formula, method, remark, ⟨CN_cation⟩
melt-quenched amorphous In0.66Sn0.28Pb0.06Ox, ML-r²SCAN+rVV10, a learned potential made the glass, 5.66
melt-quenched amorphous Ti0.66Nb0.24Si0.1Ox, ML-r²SCAN+rVV10, a learned potential made the glass, 5.41
amorphous Zn47Ga36Sn17 oxide, ML-r²SCAN+rVV10, a learned potential made the glass, 4.65
melt-quenched amorphous Ge0.74Al0.26Ox, ML-r²SCAN+rVV10, a learned potential made the glass, 4.20